A nitrogen-on-oxygen substitution in Zn2GeO4 in Pnma (in the growth that favours it most) was studied in ML-r2SCAN with HSE06 band edges (remark: further charges may be stable), where its midgap formation energy equals 2.81 eV. La5Sc10Zn6Ga2Ge in Cmm2 was studied in ML-r²SCAN, where its bare plasma frequency ω_pl equals 1.60 eV. The (331) facet of SiTaRu2 in Fm-3m was studied in ML-r²SCAN, where its E_vac − E_F equals 4.56 eV. Within ML-r2SCAN+rVV10, orthorhombic RuSb2(010) on a cubic CaTe(100) substrate (remark: this method failed a lab check) is found to have an interface separation energy of 0.47 J/m^2. a largely disordered Pb3Ru gate on a-ZrO2, with 7 interfacial O atoms per nm² was studied in ML-r²SCAN (remark: a learned potential made the glass), where its unrelaxed work of separation equals 2.27 J/m^2. The (0001) surface of VSr2Cu2 in R-3 was studied in ML-r²SCAN, where its ΔE_ads(CH3) at the r²SCAN level equals 0.12 eV. Within ML-r²SCAN, KRb3Na2F6 in Pmmm is found to have an E_f of -2.88 eV per atom. Na15La3Sc2As6N4 in P-1 was studied in ML-r2SCAN+rVV10, where its CBM effective mass equals 0.49 mₑ.